A fitted model's guesses for real and hypothetical materials

amorphous Nb64Al32Ta4 oxide | ML-r2SCAN+rVV10 (remark: a learned potential made the glass) | volumetric mass density 4.19 g/cm³
melt-quenched amorphous tungsten-hafnium-boron (81 at.% W, 9 at.% Hf and 10 at.% B) | ML-DFT-r2SCAN (remark: a learned potential made the glass) | volumetric mass density 16.65 g/cm³
melt-quenched amorphous iron-zirconium-indium (53 at.% Fe, 27 at.% Zr and 20 at.% In) | ML-DFT-r2SCAN (remark: a learned potential made the glass) | volumetric mass density 7.50 g/cm³
amorphous Hf65B20Y15 oxide | ML-r2SCAN+rVV10 (remark: a learned potential made the glass) | volumetric mass density 7.74 g/cm³
glassy Si<sub>16.6</sub>Al<sub>11.3</sub>B<sub>4.9</sub>Ba<sub>4.9</sub>O<sub>62.3</sub> | ML-r2SCAN+rVV10 (remark: a learned potential made the glass) | volumetric mass density 2.88 g/cm³
amorphous Cr60Ag3Te37 | ML-r2SCAN+rVV10 (remark: a learned potential made the glass) | volumetric mass density 6.19 g/cm³
glassy Si<sub>21.5</sub>P<sub>10.1</sub>O<sub>68.4</sub> | ML-r2SCAN+rVV10 (remark: a learned potential made the glass) | volumetric mass density 2.33 g/cm³
glassy germanium-selenium (57 at.% Ge and 43 at.% Se) | ML-r2SCAN+rVV10 (remark: a learned potential made the glass) | volumetric mass density 4.85 g/cm³
glassy Ti<sub>22.1</sub>La<sub>10.2</sub>Hf<sub>2.8</sub>O<sub>65</sub> | ML-r2SCAN+rVV10 (remark: a learned potential made the glass) | volumetric mass density 5.23 g/cm³
glassy phosphorus-selenium (15 at.% P and 85 at.% Se) | ML-r2SCAN+rVV10 (remark: a learned potential made the glass) | volumetric mass density 3.96 g/cm³
glassy Pb<sub>31</sub>P<sub>10.9</sub>O<sub>58.2</sub> | ML-r2SCAN+rVV10 (remark: a learned potential made the glass) | volumetric mass density 7.18 g/cm³
glassy Sn<sub>16.2</sub>In<sub>10.1</sub>Ti<sub>6.8</sub>Ba<sub>2.9</sub>O<sub>64</sub> | ML-r2SCAN+rVV10 (remark: a learned potential made the glass) | volumetric mass density 6.10 g/cm³
glassy Si<sub>20.5</sub>Al<sub>10.1</sub>Lu<sub>5.4</sub>O<sub>64.1</sub> | ML-r2SCAN+rVV10 (remark: a learned potential made the glass) | volumetric mass density 3.44 g/cm³
glassy Si<sub>22.3</sub>Ti<sub>11</sub>O<sub>66.7</sub> | ML-r2SCAN+rVV10 (remark: a learned potential made the glass) | volumetric mass density 2.58 g/cm³
glassy germanium-tellurium-sulfur (28 at.% Ge, 57 at.% Te and 15 at.% S) | ML-r2SCAN+rVV10 (remark: a learned potential made the glass) | volumetric mass density 4.94 g/cm³
glassy antimony-tellurium-selenium (31 at.% Sb, 65 at.% Te and 4 at.% Se) | ML-r2SCAN+rVV10 (remark: a learned potential made the glass) | volumetric mass density 5.85 g/cm³